A fitted model's guesses for known or invented materials (not simulated directly)

ML-r²SCAN+U and HSE06 run on Ti2Si2O7 in #2 finished: electronic contribution to the dielectric constant = 3.41
ML-hybrid DFT (HSE06) run on lanthanum aluminum carbide (LaAl3C3) in #194 finished: electronic contribution to the dielectric constant = 10.4
ML-HSE06, on the structure from r²SCAN run on gallium aluminum vanadium oxide (Ga2AlVO6) in #38 finished: electronic contribution to the dielectric constant = 3.62
ML-hybrid DFT (HSE06) run on Ca3La3Br2ClO6 in #11 finished: electronic contribution to the dielectric constant = 3.52
ML-hybrid DFT (HSE06) run on MgFe2(CO3)4 in #2 finished: electronic contribution to the dielectric constant = 3.22
ML-DFT (r2SCAN) run on TaAs10Ir3Ru in P-1 finished: electronic contribution to the dielectric constant = 20.4
ML-r²SCAN and HSE06 run on Mg5(BO3)3F in #62 finished: electronic contribution to the dielectric constant = 2.58
ML-hybrid DFT (HSE06) run on SrTiSi2O7 in P21/c finished: electronic contribution to the dielectric constant = 3.23
ML-hybrid DFT (HSE06) run on strontium lanthanum aluminum sulfide (Sr2LaAlS5) in #36 finished: electronic contribution to the dielectric constant = 4.82
ML-DFT (r2SCAN) run on strontium scandium fluoride (SrSc2F8) in #12 finished: electronic contribution to the dielectric constant = 2.64
ML-DFT (r2SCAN) run on GaAsO4 in #60 finished: high-frequency dielectric constant ε_∞ (r2SCAN) = 4.18
ML-DFT (r2SCAN) run on LuNb7O19 in P-6c2 finished: electronic contribution to the dielectric constant = 5.68
ML-r²SCAN and r²SCAN+rVV10 run on Rb6Sn2O3Br4 in #164 finished: electronic contribution to the dielectric constant = 3.04
ML-DFT (r2SCAN) run on sodium mercury chloride (Na2HgCl4) in #227 finished: high-frequency dielectric constant ε_∞ (r2SCAN) = 2.85
ML-DFT (r2SCAN) run on GaSi4C4N in #160 finished: high-frequency dielectric constant ε_∞ (r2SCAN) = 6.38
ML-hybrid DFT (HSE06) run on ZrTeSe in #198 finished: electronic contribution to the dielectric constant = 12.9
ML-DFT (r2SCAN) run on K2Se2O7 in #15 finished: electronic contribution to the dielectric constant = 2.46
ML-DFT (r2SCAN) run on iron tantalum oxide (FeTaO4) in #109 finished: electronic contribution to the dielectric constant = 6.02
ML-r²SCAN+U and HSE06 run on Tl2CdO3 in Cmce finished: electronic contribution to the dielectric constant = 6.27
ML-DFT (r2SCAN) run on Mo4Se3S3O2 in #141 finished: high-frequency dielectric constant ε_∞ (r2SCAN) = 11.3
ML-r²SCAN and HSE06 run on actinium copper fluoride (AcCuF6) in #148 finished: electronic contribution to the dielectric constant = 2.71
ML-HSE06, on the structure from r²SCAN run on cadmium indium oxide (Cd2In2O5) in #160 finished: electronic contribution to the dielectric constant = 4.31
ML-r²SCANh run on PbScPO5 in #152 finished: electronic contribution to the dielectric constant = 3.59
ML-hybrid DFT (HSE06) run on H36C29S3N6O5 in P-1 finished: electronic contribution to the dielectric constant = 2.85